Estimates, from a fitted model

Columns: ML-estimated band gap [eV]; ML-estimated enthalpy of formation from the elements [eV atom⁻¹]; ML-estimated Vickers hardness [HV]
Eu4P3O4: 0.78 -2.52 570
Mn3Ni4H12O13: 3.16 -1.30 325
In2Sb0.3Bi2.7Se7I: 1.23 -0.44 97
PrFe5Ge3O15: 2.19 -2.02 958
K3Sr3InSb4: 1.02 -0.81 193
Cd3AsS4Cl (P63mc): 2.59 -0.65 146
Zr2HN3: 2.49 -1.45 1390
CsInHgSe3: 2.17 -0.79 96
Er3Mg0.475Sr0.025SiS7: 2.75 -1.88 501
Zn2WSeO7: 4.37 -1.70 462
CdBi2Se4: 0.63 -0.41 107
ErTlAg2Te2Se2: 0.63 -0.69 103
Ca3AlP3: 1.81 -1.23 481
NaAlS2 (R-3m): 4.15 -1.49 222
TlYb(PS3)2: 1.92 -0.88 217
C16H8Br1.94I0.06N2O2: 1.63 -0.02 242